Machine-learning estimates, not calculations

formula; space group; case; method; result
alpha-Al2O3; R-3c; nearest-neighbour pair of the Cu_i defect and Hf at a site normally held by Al; ML-HSE06; binding energy with pair and constituents neutral 2.36 eV
HfZrO4; Pc; single Y atom replacing Hf and S occupying one O site on neighbouring sites, an ordered alloy; surrogate HSE06; binding energy of the pair in charge state +5 1.19 eV